Estimated by a model fitted to DFT

ML-predicted HSE06 predicts that a complex of Sb replacing a Si atom and a N_i interstitial in zinc-blende SiGe (an ordered alloy) has a binding energy of the pair in charge state +1 of 0.12 eV.
ML-r2SCAN gives Be atom at an interstitial site [+2] in YOF (rhombohedral) a migration energy of 1.09 eV.
surrogate HSE06 gives a F atom occupying a N site next to interstitial C in h-BN (remark: shallow levels aren't counted) a transition level above valence band (-1/-2) of 5.51 eV.
ML-HSE06 gives a single N atom replacing O paired with Si substituting for Sn at nearest-neighbour distance in rutile SnO2 (remark: shallow levels aren't counted) a transition level above valence band (+5/+4) of 0.52 eV.
ML-estimated HSE06 gives the Be_Al-Si_Al complex in α-Al2O3 (R-3c) (remark: shallow levels aren't counted) a E(+2/+1) − E_VBM of 0.5 eV.
ML-estimated HSE06 predicts that the In_W-Sn_W complex in 2H-WSe2 has a complex binding energy with E_F at mid-gap of -0.39 eV.
surrogate HSE06 predicts that a complex of Hf substituting for Zn and In substituting for Zn at nearest-neighbour separation in ZnTe (F-43m) has a binding energy associated with Hf_Zn(0) + In_Zn(+1) → Hf_Zn–In_Zn(+1) of 0.16 eV.
ML-estimated HSE06 gives one Te atom in place of a host O atom in the first coordination shell of one Hf atom in place of a host Zr atom in zircon-type ZrSiO4 (remark: shallow levels aren't counted) a thermodynamic charge transition level (+2/+1) from the valence band of 1.75 eV.
ML-HSE06 predicts that Zr on In's site next to interstitial O in zinc-blende InP (F-43m) has a defect-pair binding energy for Zr_In(+1) + O_i(0) → Zr_In–O_i(+1) of 0.39 eV.
ML-predicted HSE06 gives the S-on-Mo substitution as a nearest neighbour of Se occupying one S site in 2H-MoS2 (P63/mmc) a binding energy of the neutral pair of 0.18 eV.
ML-estimated HSE06 predicts that Ti on Mg's site next to Zr on Mg's site in periclase (MgO) has a binding energy when E_F lies at the conduction band's bottom of 0.56 eV.
estimated HSE06 predicts that Si replacing an O atom beside substitutional Mo on the Hf sublattice in monoclinic HfO2 (P21/c) (remark: shallow levels aren't counted) has a ε(+8/+6) − E_V of 1.4 eV.